Machine-learning estimates, not calculations

Pm-3m MgAu(110) on Pm-3m Fe4N(100) | ML-estimated r²SCAN+rVV10 | work of separation per unit area 2.73 J/m²
Mg(0001) [P6₃/mmc] with a Pt₃Ge(112) [I4/mcm] overlayer | ML-estimated r²SCAN+rVV10 | work of separation per unit area 3.13 J/m²
NiAl(110) [Pm3̄m] with an AcH₂(110) [Fm3̄m] overlayer | ML-estimated r²SCAN+rVV10 | work of separation per unit area 1.78 J/m²
MnF₂(110) [P4₂/mnm] with a Rh₂P(110) [Fm3̄m] overlayer | ML-estimated r²SCAN+rVV10 (remark: this method failed a lab check: work of separation) | work of separation per unit area 0.61 J/m²
film of Pt(001) on In₂O₃(011̄2) (corundum structure) | ML-estimated r²SCAN+rVV10 (remark: this method failed a lab check: a work of adhesion's change between two substrates) | interface separation energy 2.15 J/m²
KNdS₂(101̄4) [R3̄m] with a NbRuSb(100) [F4̄3m] overlayer | ML-estimated r²SCAN+rVV10 | work of separation per unit area 1.22 J/m²
Re(0001) on V-ended V2AlC(0001) (211 MAX structure) | ML-estimated r²SCAN+rVV10 (remark: this method has passed no lab check, and failed one on pairs that react) | interface separation energy 5.76 J/m²
Fm-3m Pt(111) on Fm-3m ThP(100) | ML-estimated r²SCAN+rVV10 | work of separation per unit area 3.65 J/m²
film of Cu₃Au(111) on Mo-terminated Mo₃Si(110) (A15 type) | ML-estimated r²SCAN+rVV10 (remark: this method has passed no lab check, and failed one on pairs that react) | interface separation energy 3.94 J/m²
P63/mmc Zn(10-10) on R-3m As(0001) | ML-estimated r²SCAN+rVV10 | work of separation per unit area 0.58 J/m²
BaTe₃(001) [P4̄2₁m] with a NaInSe₂(101̄4) [R3̄m] overlayer | ML-estimated r²SCAN+rVV10 | work of separation per unit area 0.27 J/m²
Li₂PdO₂(001) [Immm] with a ZrTe₂(0001) [P3̄m1] overlayer | ML-estimated r²SCAN+rVV10 (remark: this method failed a lab check: work of separation) | work of separation per unit area 0.34 J/m²
film of Pd(111) on TaSi₂(0001) (C40 type) | ML-estimated r²SCAN+rVV10 (remark: this method has passed no lab check, and failed one on pairs that react) | interface separation energy 4.5 J/m²
P63/mmc Pm(0001) on Cmcm ZrSi(111) | ML-estimated r²SCAN+rVV10 | work of separation per unit area 2.58 J/m²
CuAu(001) [P4/mmm] with a WB(001) [I4₁/amd] overlayer | ML-estimated r²SCAN+rVV10 | work of separation per unit area 3.95 J/m²
CuRhO₂(101̄4) [R3̄m] with a CaSO₄(100) [Cmcm] overlayer | ML-estimated r²SCAN+rVV10 | work of separation per unit area 0.32 J/m²